Ru2ZnSi (Fm-3m), (110) surface by ML-r2SCAN → r2SCAN-calculated hydrogen adsorption energy ΔE_H -0.71 eV
BiHg<sub>2</sub>La(102) surface (P4/mmm, no. 123) by ML-RPBE → adsorption energy of atomic carbon at the GGA-RPBE level 3.88 eV